# Machine-learning estimates for real and hypothetical materials

SrCaCo2Te2O2 in Ama2 / ML-r²SCAN+rVV10 / bulk modulus B: 57 GPa